| Formula | Functional | Remark | Mass density (ρ) [g/cc] |
|---|---|---|---|
| a-Mg26Ge51Te23 (at.%) | ML-r²SCAN+rVV10 | a learned potential made the glass | 4.7 |
| a-Si0.9Ca0.1O1.07N0.55 | ML-r²SCAN+rVV10 | a learned potential made the glass | 2.6 |